Surrogate-model predictions

{"formula": "4H-SiC", "sg": "P63mc", "case": "Cl on Si's site next to Sb on C's site", "xc": "surrogate HSE06", "binding energy (positive if they attract) (Fermi level at the valence band's top) [eV]": -0.96}
{"formula": "baddeleyite-type HfO2", "case": "La–Si defect pair (La_Hf–Si_O)", "xc": "estimated HSE06", "binding energy (positive if they attract) (between neutral defects) [eV]": 3.15}
{"formula": "rutile GeO2", "sg": "P42/mnm", "case": "Ga on Ge's site next to interstitial Co", "xc": "ML-HSE06", "binding energy (positive if they attract) (Ga_Ge(-1) + Co_i(+3) → Ga_Ge–Co_i(+2)) [eV]": 1.59}
{"formula": "α-Al2O3", "sg": "R-3c", "case": "Ca on Al's site next to Zn on Al's site", "xc": "estimated HSE06", "binding energy (positive if they attract) (Ca_Al(-1) + Zn_Al(0) → Ca_Al–Zn_Al(-1)) [eV]": 0.39}
{"formula": "β-Ga2O3", "case": "C–Fe defect pair (C_O–Fe_Ga)", "xc": "ML-predicted HSE06", "binding energy (positive if they attract) (C_O(-1) + Fe_Ga(0) → C_O–Fe_Ga(-1)) [eV]": 0.12}
{"formula": "hexagonal La2O3", "sg": "P-3m1", "case": "Ag on La's site next to Ge on La's site", "xc": "surrogate HSE06", "binding energy (positive if they attract) (Ag_La(-2) + Ge_La(-3) → Ag_La–Ge_La(-5)) [eV]": -0.29}
{"formula": "cubic O3Y2", "case": "B–Hf defect pair (B_Y–Hf_Y)", "xc": "estimated HSE06", "binding energy (positive if they attract) (B_Y(-1) + Hf_Y(0) → B_Y–Hf_Y(-1)) [eV]": 0.85}
{"formula": "monoclinic hafnium zirconium oxide HfZrO4", "sg": "Pc", "case": "Te–vacancy defect pair (Te_O–V_Hf), ordered alloy", "xc": "ML-HSE06", "binding energy (positive if they attract) (Te_O(0) + v_Hf(-4) → Te_O–v_Hf(-4)) [eV]": 1.95}
{"formula": "c-AsB", "case": "O–Sr defect pair (O_As–Sr_B)", "xc": "ML-estimated HSE06", "binding energy (positive if they attract) (O_As(0) + Sr_B(-1) → O_As–Sr_B(-1)) [eV]": 2.29}
{"formula": "monoclinic ZrO2", "sg": "P21/c", "case": "La on Zr's site next to interstitial Ni", "xc": "ML-HSE06", "binding energy (positive if they attract) (La_Zr(-1) + Ni_i(0) → La_Zr–Ni_i(-1)) [eV]": 0.34}
{"formula": "cubic CaF2", "case": "B–Cl defect pair (B_Ca–Cl_i)", "xc": "estimated HSE06", "binding energy (positive if they attract) (B_Ca(+1) + Cl_i(-1) → B_Ca–Cl_i(0)) [eV]": 2.24}
{"formula": "wurtzite GaN", "sg": "P63mc", "case": "B–Sr defect pair (B_Ga–Sr_Ga)", "xc": "ML-HSE06", "binding energy (positive if they attract) (Fermi level at mid-gap) [eV]": 0.61}
{"formula": "wurtzite OZn", "sg": "P63mc", "case": "Ta–Na defect pair (Ta_Zn–Na_i)", "xc": "estimated HSE06", "binding energy (positive if they attract) (between neutral defects) [eV]": -0.43}
{"formula": "2H-MoS2", "case": "Cu–N defect pair (Cu_Mo–N_i)", "xc": "ML-estimated HSE06", "binding energy (positive if they attract) (between neutral defects) [eV]": 1.65}
{"formula": "tetragonal OSn", "case": "Y–Fe defect pair (Y_Sn–Fe_i)", "xc": "surrogate HSE06", "binding energy (positive if they attract) (Y_Sn(+1) + Fe_i(0) → Y_Sn–Fe_i(+1)) [eV]": 0.16}
{"formula": "cubic Sc2O3", "sg": "Ia-3", "case": "S on O's site next to interstitial Mn", "xc": "ML-HSE06", "binding energy (positive if they attract) (S_O(+2) + Mn_i(+3) → S_O–Mn_i(+5)) [eV]": -0.89}